Estimates, from a fitted model

props['Na1.8K0.2Te4O9']['ML-estimated static dielectric constant'] = '14.9'